Estimated by a model fitted to DFT

{"compound": "zinc-blende aluminum arsenide", "system": "nearest-neighbor Ga_{Al}–F_{As} pair", "method": "ML-HSE06 hybrid DFT", "pairing energy (positive if bound) for (F_{As}-Ga_{Al})²⁻ formed from F_{As}²⁻ + Ga_{Al}⁰ [eV]": 0.5}
{"compound": "ordered Hf0.5Zr0.5O2", "space_group": "Pc, no. 7", "system": "nearest-neighbor Sr_{Hf}–As_{O} pair, ordered alloy structure", "method": "ML-predicted HSE06 hybrid DFT", "pairing energy (positive if bound) for (As_{O}-Sr_{Hf})⁻ formed from As_{O}⁺ + Sr_{Hf}²⁻ [eV]": 0.84}